Machine-learning estimates, not calculations

Task: estimate the estimated r²SCAN+rVV10 result for KCuO2 (010) [Cmcm] with a TaBO4 (110) [I4_1/amd] overlayer.
Answer: work of interfacial separation 0.29 J/m^2

Task: estimate the estimated r²SCAN+rVV10 result for Pd (111) on top of ZrN (001) (rock salt type) (remark: this method has passed no lab check, and failed one on pairs that react).
Answer: work of separation (WoS) 3.63 J/m^2

Task: estimate the estimated r²SCAN+rVV10 result for LuTaO4 (010) [P2/c] with a NiGe (101) [Pnma] overlayer (remark: this method failed a lab check: work of separation).
Answer: work of interfacial separation 0.9 J/m^2

Q: What does estimated r²SCAN+rVV10 give for TaRu (101) [P4/mmm] with an YbIn (111) [Pm-3m] overlayer?
A: The work of interfacial separation is 2.96 J/m^2.